{"formula": "BaCuTaTe4", "sg": "I222, no. 23", "xc": "ML-DFT-r2SCAN", "remark": "without LO-TO splitting", "highest phonon wavenumber at q = 0 (without LO–TO splitting) [cm⁻¹]": 225}
{"formula": "PbNi(SO4)2", "sg": "C2/m", "xc": "ML-r2SCAN+rVV10", "remark": "without LO-TO splitting", "highest phonon wavenumber at q = 0 (without LO–TO splitting) [cm⁻¹]": 1238}
{"formula": "ReHgGaTiO6", "sg": "Pc", "xc": "ML-r2SCANh", "remark": "without LO-TO splitting", "highest phonon wavenumber at q = 0 (without LO–TO splitting) [cm⁻¹]": 845}
{"formula": "glassy Te63Ge32S5", "xc": "ML-r2SCAN+rVV10", "remark": "a learned potential made the glass", "formation energy E_f [eV/atom]": 0.04}
{"formula": "Si0.5Ge0.5/Si0.40625Ge0.59375 on Si0.25Ge0.75(001)", "xc": "ML-HSE06 + spin-orbit coupling", "remark": "this method failed a lab check", "band offset CBM(Si0.40625Ge0.59375) − CBM(Si0.5Ge0.5) [eV]": 0.09}
{"formula": "P63/mmc Co(0001) on Pn-3m Cu2O(110)", "xc": "ML-r2SCAN+rVV10 with HSE06 band edges", "remark": "this method failed a lab check", "Φ_Bn [eV]": 0.92}
{"formula": "MgAg2Te2", "sg": "P-3m1", "xc": "ML-r2SCAN+rVV10", "bulk modulus B [GPa]": 55}
{"formula": "Al2Pd2Sb3", "sg": "C2/m", "xc": "ML-DFT-r2SCAN", "plasma frequency [eV]": 4.20}
{"formula": "RbH2PS4", "sg": "P21", "xc": "ML-DFT-HSE06", "high-frequency dielectric constant ε_∞": 3.46}
{"formula": "RuAs2(101)/LiB3O5(100)", "xc": "ML-r2SCAN+rVV10 with HSE06 band edges", "band offset VBM(RuAs2) − VBM(LiB3O5) [eV]": 4.70}
{"formula": "lithium", "sg": "Fm-3m, no. 225", "case": "Ru at infinite dilution", "xc": "ML-DFT-r2SCAN", "enthalpy of solution from the pure element [eV]": 0.64}
{"formula": "Ba0.5Sr0.5Zr0.5Ti0.5O3–KNb0.5Ta0.5O3 heterointerface (substrate: SrSnO3(001))", "xc": "an ML model of a dielectric-dependent hybrid + spin-orbit coupling", "remark": "this method failed a lab check", "band offset CBM(KTa0.5Nb0.5O3) − CBM(Ba0.5Sr0.5Zr0.5Ti0.5O3) [eV]": -0.93}
{"formula": "BiRhS", "sg": "P213", "case": "Ge on S's site", "xc": "ML-r2SCAN with HSE06 band edges", "remark": "further charges may be stable", "ε(1−/0) − E_v [eV]": 0.32}
{"formula": "GeSiS", "sg": "P21/c", "case": "As on S's site, in the growth that favours it most", "xc": "ML-r2SCAN with HSE06 band edges", "remark": "further charges may be stable", "energy of defect formation with the Fermi level at the gap centre [eV]": 0.63}
{"formula": "Fr2UWSb2O12", "sg": "Pmc21, no. 26", "case": "temperature: 300", "xc": "ML-DFT-r2SCAN", "average LTC at 300 K excluding isotope scattering, from r2SCAN Boltzmann transport calculations [W m-1 K-1]": 1.54}
{"formula": "germanium in copper at 450 K", "xc": "ML-DFT-r2SCAN", "grain boundary segregation free energy [eV]": -0.40}
{"formula": "InP0.75As0.25–In0.4375Al0.125Ga0.4375As0.75Sb0.25 heterointerface (substrate: InAs(110))", "xc": "ML-HSE06 + spin-orbit coupling", "remark": "this method failed a lab check", "band offset CBM(In0.4375Al0.125Ga0.4375As0.75Sb0.25) − CBM(InAs0.25P0.75) [eV]": 0.00}
{"formula": "Ru2BeSn (010) surface", "sg": "Cmcm, no. 63", "xc": "ML-RPBE", "N adsorption energy (RPBE) [eV]": 0.07}
{"formula": "NaCu2O2I", "sg": "P6222, no. 180", "xc": "ML-DFT-r2SCAN", "hole effective mass m_p* [m_0]": 1.29}
{"formula": "Al4SiO8", "sg": "C2, no. 5", "xc": "ML-DFT-r2SCAN", "ΔH_f [eV/atom]": -3.16}
{"formula": "Fr2Si12Ni2Pb17O45", "sg": "R-3c, no. 167", "xc": "ML-r2SCAN+U", "bulk modulus B [GPa]": 44.0}
{"formula": "Al0.5625Ga0.4375As0.6875P0.3125–ZnSe0.75S0.25 heterointerface (substrate: GaAs(001))", "xc": "ML-HSE06 + spin-orbit coupling", "remark": "this method failed a lab check", "band offset VBM(Al0.5625Ga0.4375As0.6875P0.3125) − VBM(ZnS0.25Se0.75) [eV]": 0.65}
{"formula": "AcZnPuO6", "sg": "P312", "xc": "ML-r2SCAN+U", "shear modulus G [GPa]": 37.7}
{"formula": "PtS2 monolayer/NiAl(110)", "xc": "ML-r2SCAN+rVV10", "work of adhesion W_adh for rigid separation [J/m2]": 1.35}
{"formula": "TlMoBr3", "sg": "C2/m", "xc": "ML-r2SCAN+U+rVV10 and HSE06", "high-frequency dielectric constant ε_∞": 4.88}
{"formula": "Ti11SnO24", "sg": "P-31m, no. 162", "xc": "ML-DFT-HSE06", "predicted energy band gap [eV]": 3.39}
{"formula": "calcium metaantimonate", "sg": "P21/c, no. 14", "case": "Mg(Ca) defect, in the growth that favours it most", "xc": "ML-r2SCAN with HSE06 band edges", "remark": "further charges may be stable", "energy of defect formation with the Fermi level at the gap centre [eV]": 0.78}
{"formula": "SrHf0.5Zr0.5O3–KNb0.75Ta0.25O3 heterointerface (substrate: SrTiO3(001))", "xc": "an ML model of a dielectric-dependent hybrid + spin-orbit coupling", "remark": "this method failed a lab check", "band offset CBM(KTa0.25Nb0.75O3) − CBM(SrZr0.5Hf0.5O3) [eV]": -2.78}
{"formula": "copper cadmium tin sulfide", "sg": "I-42m, no. 121", "case": "H(i) defect", "xc": "ML-r2SCAN with HSE06 band edges", "remark": "further charges may be stable", "ε(0/1+) − E_v [eV]": 1.03}
{"formula": "Al9V12Fe14Mo", "sg": "P1, no. 1", "xc": "ML-DFT-r2SCAN", "plasma frequency [eV]": 1.63}
{"formula": "SrBe2As2", "sg": "Pnma", "case": "neutral As vacancy, As-rich", "xc": "ML-r2SCAN+rVV10", "E_f [eV]": 4.00}
{"formula": "CaRhIn4", "sg": "Pmma, no. 51", "case": "rhodium vacancy (V(Rh)) diffusion, path: the easiest", "xc": "ML-r2SCAN on a learned potential's paths", "diffusion barrier [eV]": 2.07}